Machine-learning estimates, not calculations

CuAu-I ordered In0.5Ga0.5As [P-4m2], W(In)-Te(As), an ordered alloy
functional: ML-estimated HSE
binding energy of the complex (positive means attraction) for (Te(As)–W(In))^{0} formed from Te(As)^{1+} + W(In)^{1+} + 2 e⁻: -0.05 eV

zinc-blende GaAs [F-43m], Ga on As's site next to Ni on Ga's site
functional: ML-HSE
binding energy of the complex (positive means attraction) for neutral pair from neutral constituents: 0.98 eV

rutile GeO2 [P42/mnm], C on O's site next to interstitial N
functional: surrogate HSE
binding energy of the complex (positive means attraction) for Fermi energy at the conduction band edge: -0.05 eV

AlN, migration of the Cd(Al)–V(Al) pair, net charge -4
functional: surrogate r²SCAN
migration barrier: 2.4 eV

GaP, Li(i)-Ti(Ga)
functional: ML-HSE
remark: shallow levels aren't counted
Ec − ε(0/1+): 0.85 eV

ZrSiO4 [I41/amd], P on O's site next to interstitial Cl
functional: ML-predicted HSE
binding energy of the complex (positive means attraction) for (P(O)–Cl(i))^{6+} formed from P(O)^{5+} + Cl(i)^{1+}: -0.54 eV

Si, Na(i)-Mn(i)
functional: ML-estimated HSE
binding energy of the complex (positive means attraction) for (Mn(i)–Na(i))^{0} formed from Mn(i)^{0} + Na(i)^{1+} + e⁻: 0.35 eV

2H-WS2, F(S)-C(W)
functional: surrogate HSE
binding energy of the complex (positive means attraction) for (C(W)–F(S))^{0} formed from C(W)^{1-} + F(S)^{1+}: 1.4 eV

C [Fd-3m], Pd(C)-Ge(C)
functional: estimated HSE
binding energy of the complex (positive means attraction) for (Ge(C)–Pd(C))^{0} formed from Ge(C)^{0} + Pd(C)^{0}: -0.22 eV

4H-SiC [P63mc], K on C's site next to P on C's site
functional: estimated HSE
binding energy of the complex (positive means attraction) for (K(C)–P(C))^{2+} formed from K(C)^{1+} + P(C)^{1+}: 0.04 eV

beta-Ga2O3 [C2/m], Re(Ga)-As(Ga)
functional: estimated HSE
binding energy of the complex (positive means attraction) for (As(Ga)–Re(Ga))^{5+} formed from As(Ga)^{2+} + Re(Ga)^{3+}: -1.86 eV

ferroelectric orthorhombic HfO2, vanadium interstitial defect adjacent to Sr substituting for Hf
functional: estimated HSE
remark: shallow levels aren't counted
ε(3-/2-) − Ev: 5.19 eV

ZnO, migration of the La(Zn)–V(Zn) pair, singly negative
functional: surrogate r²SCAN
migration barrier: 1.58 eV

wurtzite GaN [P63mc], O on N's site next to P on Ga's site
functional: ML-HSE
binding energy of the complex (positive means attraction) for Fermi energy at mid-gap: -1.45 eV

rhombohedral LaAlO3 [R-3c], interstitial Zr (Zr(i)) diffusion, net charge +4
functional: ML-r²SCAN
migration barrier: 2.86 eV

α-BeO, W(Be)-Sc(Be)
functional: ML-HSE
binding energy of the complex (positive means attraction) for (Sc(Be)–W(Be))^{3+} formed from Sc(Be)^{1+} + W(Be)^{2+}: -1.28 eV

HfSiO4 [I4_1/amd], V(O)-Mn(Hf)
functional: ML-predicted HSE
binding energy of the complex (positive means attraction) for neutral pair from neutral constituents: 2.49 eV

α-Al2O3 [R-3c], As on Al's site next to interstitial Cu
functional: estimated HSE
binding energy of the complex (positive means attraction) for (As(Al)–Cu(i))^{2+} formed from As(Al)^{1+} + Cu(i)^{1+}: 0.07 eV

ordered Hf0.5Zr0.5O2 [Pc], V(O)-Na(Hf), an ordered alloy
functional: estimated HSE
binding energy of the complex (positive means attraction) for neutral pair from neutral constituents: 6.55 eV

anatase TiO2 [I4_1/amd], F(i)-Na(Ti)
functional: ML-predicted HSE
binding energy of the complex (positive means attraction) for neutral pair from neutral constituents: 1.3 eV

hexagonal La2O3, H(i)-Fe(i)
functional: estimated HSE
binding energy of the complex (positive means attraction) for Fermi energy at mid-gap: 0 eV

CaF2 [Fm-3m], O on F's site next to a vacancy of F
functional: surrogate HSE
remark: shallow levels aren't counted
ε(1-/0) − Ev: 8.58 eV

α-quartz SiO2, V(O)-Se(O)
functional: surrogate HSE
remark: shallow levels aren't counted
Ec − ε(2-/1-): 0.05 eV

cubic Y2O3 [Ia-3], Cd on Y's site next to Se on O's site
functional: estimated HSE
binding energy of the complex (positive means attraction) for (Cd(Y)–Se(O))^{3+} formed from Cd(Y)^{1+} + Se(O)^{2+}: 2.24 eV

α-SnO [P4/nmm], Li on Sn's site next to a vacancy of Sn
functional: ML-estimated HSE
binding energy of the complex (positive means attraction) for (Li(Sn)–V(Sn))^{2-} formed from Li(Sn)^{1-} + V(Sn)^{2-} + h⁺: 0.12 eV

diamond-cubic Ge [Fd-3m], Ag on Ge's site next to P on Ge's site
functional: estimated HSE
binding energy of the complex (positive means attraction) for (Ag(Ge)–P(Ge))^{1-} formed from Ag(Ge)^{2-} + P(Ge)^{1+}: 1.05 eV

GaSb, Na(i)-Cl(Sb)
functional: ML-predicted HSE
binding energy of the complex (positive means attraction) for Fermi energy at the valence band edge: -0.33 eV

beta-Si3N4 [P63/m], C on N's site next to Sc on Si's site
functional: ML-estimated HSE
binding energy of the complex (positive means attraction) for Fermi energy at the conduction band edge: -1.3 eV

m-ZrO2, Si(Zr)-Al(Zr)
functional: ML-HSE
binding energy of the complex (positive means attraction) for (Al(Zr)–Si(Zr))^{1-} formed from Al(Zr)^{1-} + Si(Zr)^{0}: 0.68 eV

cubic Sc2O3 [Ia-3], Zn(Sc)-Ca(Sc)
functional: ML-predicted HSE
binding energy of the complex (positive means attraction) for Fermi energy at the conduction band edge: -0.26 eV

rutile SnO2 [P42/mnm], Mn on Sn's site next to N on O's site
functional: ML-predicted HSE
binding energy of the complex (positive means attraction) for Fermi energy at the conduction band edge: -0.13 eV

h-BN [P6_3/mmc], Li(i)-Cr(i)
functional: estimated HSE
remark: shallow levels aren't counted
ε(0/1+) − Ev: 3.84 eV